ML-r²SCAN+rVV10 with HSE06 band edges predicts that the Ga(010)–polar orthorhombic hafnia-type HfO2(100) interface has an E_c − E_F at the interface of 1.76 eV.